Approximate values from a learned model for possibly hypothetical materials.

We ran ML-r²SCAN on Cu5Al2Ag [Pbam, No. 55] and found that its density of states at the Fermi energy is 0.27 per eV per atom.
When EuInN2(01-12) [R-3c, No. 167] is calculated with ML-r²SCAN, the half the trace of the surface stress tensor (tensile positive) is 1.1 N/m.